Surrogate-model predictions

We ran surrogate r2SCAN on the +1 state of interstitially diffusing Cr in HfO2 (polar orthorhombic) and found that its hopping barrier for long-range diffusion is 2.63 eV.
We ran ML-predicted HSE06 on As at a site normally held by C with substitutional P on the Si site as its nearest neighbour in 4H-SiC and found that its fixed-charge binding energy (q = +2) is -0.42 eV.
When the 1NN complex of Ga substituting for Zr with substitutional Ag on the Zr site in monoclinic ZrO2 is calculated with surrogate HSE06, the charge-neutral pair binding energy is 1.13 eV.
When a single Li interstitial in the first coordination shell of the Co_i defect in wurtzite AlN is calculated with ML-predicted HSE06, the fixed-charge binding energy (q = -1) is 1.22 eV.